cubic AlIn₃P₄ (P4̄3m), substitutional Cr impurity at the In site (Cr_In) by ML-r²SCAN with HSE06 band edges (remark: further charges may be stable) → donor level (0/+) above Ev 0.45 eV